Estimates, from a fitted model

# ML-estimated volume per atom [Å³]; ML-estimated volume modulus [gigapascals]; ML-estimated shear modulus G [GPa]; ML-estimated formation enthalpy per atom [eV/atom]
BaNd2Te4: 36, 39.3, 20.4, -1.78
SrMnSiO₆: 12.3, 108, 45.3, -2.41
YCdPb: 26, 60, 32.1, -0.49
Sr₂CuCoSO₃: 14.6, 93, 45.5, -2.04
Ba₃NaEu₃C₆O₂₀: 13.1, 71, 31.9, -2.53
MgBi₂Se₄: 27, 44.6, 20.8, -0.61
LiFe2Ga3O8: 10.2, 178, 73, -2.06
InH5Ta5Br3N: 16.2, 41.1, 22.0, -0.56
CoMoN: 10.5, 298, 125, -0.27
CaNiSiH: 15.1, 69, 45.0, -0.57
K₃DySb₂O₈: 16.3, 61, 33.0, -2.25
K3NaFeBr6: 31, 17.2, 8.0, -1.63
I4/mcm GaAlSe₂: 24, 30.0, 19.9, -0.85
FeH₆C₆Se₂N₂Cl₂: 13.9, 14.2, 7.5, -0.13
CsH₂SCO₃: 16.3, 13.6, 6.2, -1.29
Ta₃Tl₄Pb: 22, 96, 32.7, 0.22
erbium aluminate: 10.1, 211, 123, -3.77
Fe₃Bi: 15.3, 91, 42.3, 0.15
K₃O₉Ti₂: 14.9, 36.7, 17.6, -1.97
LiTbSe₂: 23, 42.8, 26.2, -1.91
H₉C₃Br₃N₂O: 12.3, 11.5, 5.9, -0.34
CaPb2Br2O2: 24, 24.3, 13.0, -1.72
Ba₉TbAl₆N₁₃: 17.8, 85, 38.8, -1.20
Si₂NdRu₃: 16.0, 176, 89, -0.70
Sm₄TlIn: 29, 52, 25.2, -0.46
Ba2DyAl2ClO6: 17.1, 86, 41.5, -3.42
BaPtAs: 26, 83, 27.8, -1.08
SrSi₂TeO₇: 14.0, 66, 37.4, -2.66
Fm-3m CeNi₂Sn: 18.1, 99, 35.3, -0.53
Ca3TiSi2O9: 12.5, 108, 58, -3.39
Tl₂W₃O₁₂: 14.2, 63, 28.0, -1.75
Rb₃CdCl₅: 32, 16.1, 8.3, -2.01